These calculated values have been blurred a little, so none is exact

[approximate HSE06] baddeleyite-type HfO2, Ca_Hf-Sn_Hf pair (remark: the host may rearrange around Ca_Hf–Sn_Hf(0); the host may rearrange around Ca_Hf(0)): neutral-state association energy = 0.58 eV